{"formula": "InGaN2 (100) [wurtzite (11-20)]/B6As (0001) junction", "xc": "ML-r²SCAN+rVV10 with HSE06 band edges", "valence band step from B6As to InGaN2 [eV]": -0.07}
{"formula": "Ir3 Sr1 Zn2", "sg": "P6/mmm, hexagonal", "xc": "ML-r2SCAN meta-GGA", "formation energy [eV/atom]": -0.29}